Machine-learning estimates, not calculations

formula & symmetry & case & method & migration barrier [eV] \\
\hline
SnO2 & P42/mnm & C migration by the interstitial mechanism, rutile, charge +2 & ML-estimated r²SCAN & 1.17 \\
fluorite-type calcium fluoride & - & germanium–vacancy pair moving on the calcium sublattice, q=0 & ML-r²SCAN & 2.03 \\
WSe2 & P63/mmc & Cr migration by the interstitial mechanism, bulk 2H, charge +2 & ML-r²SCAN & 1.03 \\
α-quartz germanium dioxide & - & diffusion of interstitial manganese, q=+1 & ML-r²SCAN & 0.31 \\
Y2O3 & Ia-3 & P migration by the interstitial mechanism, bixbyite, charge +5 & ML-HSE06 & 2.94 \\
cadmium telluride (CdTe) & - & niobium–vacancy pair moving on the cadmium sublattice, q=+1 & ML-estimated HSE06 & 1.55 \\
hcp cobalt & - & bromine–vacancy pair moving on the cobalt sublattice & surrogate r²SCAN & 0.89 \\
orthorhombic disilicon dinitride oxide & - & chlorine–vacancy pair moving on the nitrogen sublattice, q=+1 & estimated HSE06 & 4.84 \\